Estimated by a model fitted to DFT

Formula  Method  Work of separation per unit area [J m⁻²]
I4/mcm Ta2Ni(110) on Pnnm PtGe2(110)  ML-predicted r²SCAN+rVV10  4.1
Pnnm Ti2Se(100) on Fm-3m Al(110)  ML-predicted r²SCAN+rVV10  2.6